{"formula": "ruthenium(0001)/monolayer bismuth oxybromide", "xc": "ML-r2SCAN+rVV10 with HSE06 band edges", "remark": "this method failed a lab check", "n-type SBH [eV]": -0.49}
{"formula": "BaWTeO5F2", "sg": "No. 14", "case": "H interstitial defect", "xc": "ML-HSE", "remark": "further charges may be stable", "transition level ε(+/0) measured from the VBM [eV]": 3.34}
{"formula": "Am2Si2O7(011) (P21/c) on top of vacancy-ordered double perovskite cesium zirconium chloride (100)", "xc": "ML-r2SCAN+rVV10 with HSE06 band edges", "valence band lineup (Am2Si2O7 measured from Cs2ZrCl6) [eV]": 1.95}
{"formula": "a-Ge20As43Se20Te17", "xc": "ML-r2SCAN with HSE06's shift", "remark": "a learned potential made the glass; this method failed a lab check", "predicted Tauc optical gap [eV]": 0.86}